Estimates, from a fitted model

Columns: ML-estimated band gap [eV]; ML-estimated formation energy [eV/atom]; ML-estimated melting point [kelvin]
FeAg5O4 is 1.3 -0.56 1100
Sr0.2Ca0.8O is 6.3 -3.24 2700
CsGe0.75Sn0.25BiS4 is 1.9 -0.72 970
Cu2Ga5Rb3S10 is 2.5 -1.07 1200
TeH11I6N3 is 1.7 -0.32 490
ZnBe1.97Mg0.03Se3 is 3.9 -0.91 1700
TiS0.3O1.7 is 1.8 -2.99 1800
Mg4CaSr3Ge4 is 0.54 -0.58 1400